Machine-learning estimates

ML-r2SCAN+rVV10 run on Sr5Ga2P6 (Pbam) finished: bulk modulus = 55 GPa